Values estimated by a neural network for known or invented materials

formula; symmetry; method; remark; result
P77Zr19B4 glass; -; ML-r2SCAN; a learned potential made the glass; ΔE_form -0.47 eV atom⁻¹
Bi3WO7; C2; ML-r2SCAN+rVV10; -; electron effective mass m* 1.46 mₑ